According to ML-r2SCAN, AgBi2CuCl8 in P2/c has an electronic permittivity by r2SCAN of 4.57. At the ML-r2SCAN level, the (001) surface of K3Cr3Si2Sn4Rh6O27 in Cm (from the bulk band edges) shows an ionization potential of 3.29 eV. At the ML-r2SCAN+rVV10 level, amorphous 52B2O3–48K2O (mol%) (remark: a learned potential made the glass) shows a formation energy of -2.43 eV/atom. At the ML-r2SCAN level, W2Ga in Cmcm, no. 63 shows a shear modulus of 119 GPa. At the ML-r2SCAN+rVV10 with HSE06 band edges level, the antimony(0001)/1L indium monoselenide contact (remark: this method failed a lab check) shows an electron barrier of 0.39 eV. According to ML-r2SCAN, Zr2TiO6 in C2/c, no. 15 (temperature: 300) has a mean lattice thermal conductivity with one isotope of each element at 300 K by the Boltzmann equation in r2SCAN of 4.4 W/(m K). At the ML-r2SCAN+rVV10 level, SrBi4 in P42/mnm, no. 136 shows an energy of formation of -0.32 eV per atom. According to ML-r2SCAN+rVV10, amorphous 82.4MgO–17.6Al2O3 (mol%) (remark: a learned potential made the glass) has a Young's modulus of 128 GPa. According to ML-r2SCAN, the crystalline ScTaN2–amorphous hafnium oxide interface, with 2 interfacial O atoms per nm² (remark: a learned potential made the glass) has a unrelaxed work of separation of 4.06 J/m². At the ML model of a dielectric-dependent hybrid + spin-orbit coupling level, NaTaO3/KTaO3 on Ba0.5Pb0.5Zr0.5Sn0.5O3(001) (remark: this method failed a lab check) shows a hole barrier from the first layer into the second of 0.02 eV. According to ML-r2SCAN with HSE06's shift, amorphous Ge15Se48Te37 (remark: a learned potential made the glass; this method failed a lab check) has a predicted Tauc gap of 1.00 eV. At the ML-r2SCAN+rVV10 level, the nickel monoaluminide (110)–Nb-terminated niobium diboride (0001) interface (remark: this method failed a lab check) shows a work of separation of 4.38 J/m². At the ML-HSE06 level, Cs2CoZr2 in P-3m1, no. 164 shows a predicted band gap of 0.00 eV. At the ML-r2SCAN level, BaCu4Au in P-6m2, no. 187 shows a resistivity at 300 K of 18.5 μΩ cm. According to ML-r2SCAN, Y in Cu at 650 K has a free energy of segregation to grain boundaries of -1.43 eV. According to ML-HSE06 + spin-orbit coupling, the InGaAs (In fraction 0.125)/AlGaSb (Al fraction 0.3125) interface on In0.125Ga0.875As(001) (remark: this method failed a lab check) has an electron barrier from the first layer into the second of 0.39 eV. According to ML-HSE06 + spin-orbit coupling, the InAlAs (In fraction 0.5625)/Zn0.125Mg0.875S0.9375Te0.0625 interface on In0.43Ga0.57As(001) (remark: this method failed a lab check) has an electron barrier from the first layer into the second of 0.54 eV. At the ML-HSE06 level, Rb2Na6Li3Po4Bi5 in P63/mmc, no. 194 shows a predicted band gap of 0.34 eV. According to ML-r2SCAN with hybrid band edges, an amorphous Zr0.7Ti0.3O2 gate dielectric on 4H-SiC (remark: a learned potential made the glass; this method failed a lab check) has an electron barrier of -0.04 eV. According to ML-r2SCAN with HSE06 band edges, the P_Si defect in CaMgSi2O6 in C2/c, no. 15 (remark: further charges may be stable) has a transition level above valence band (+1/0) of 5.17 eV. According to an ML model of a dielectric-dependent hybrid + spin-orbit coupling, the barium titanate/Ba0.5Ca0.5SnO3 interface on KNbO3(001) (remark: this method failed a lab check) has an electron barrier from the first layer into the second of 0.10 eV. At the ML-r2SCAN level, Tl2Zn2Be2Si3Se11 in Imma, no. 74 shows a static permittivity of 14.4. According to ML-r2SCAN+U and HSE06, Rb3Mo2Cl9 in P31m has a static permittivity of 5.84. According to ML-r2SCAN, the (10-14) surface of Sc5MnSi4Ge8 in P3m1 has a surface energy of 1.07 J/m². At the ML-r2SCAN and r2SCAN+rVV10 level, CaLaAsS in R3m, no. 160 shows an electronic permittivity of 8.1. At the ML-r2SCAN with HSE06's shift level, amorphous BiO0.719N0.521 (remark: a learned potential made the glass; this method failed a lab check) shows a predicted Tauc gap of 2.06 eV. According to ML-HSE06 + spin-orbit coupling, the SiGe (Ge fraction 0.5)/GeSn (Sn fraction 0.03125) interface on Si0.375Ge0.625(001) (remark: this method failed a lab check) has a hole barrier from the first layer into the second of -0.56 eV. According to ML-r2SCAN with hybrid band edges, an amorphous Sc0.8Sn0.2O1.6 gate dielectric on gallium nitride (remark: a learned potential made the glass; this method failed a lab check) has an electron barrier of 0.94 eV. At the ML-PBEsol + spin-orbit coupling level, Sc3Zn11 in P2/m, no. 10 shows a resistivity at 300 K of 32.2 μΩ cm. According to ML-RPBE, the ScFePd6 (001) surface in P4/mmm, no. 123 has an adsorption energy of N by RPBE of 0.34 eV. According to ML-r2SCAN, MnSi on amorphous Al2O3 (remark: a learned potential made the glass) has a unrelaxed work of separation of 0.97 J/m². At the ML-r2SCAN level, AlGaAs2(110) covered by TaV2 shows an interface energy of 0.50 J/m².